Sr2Ge (Pnma), interstitial Ge; ML-HSE06 (remark: further charges may be stable); (0/−1) charge transition level above the VBM 0.59 eV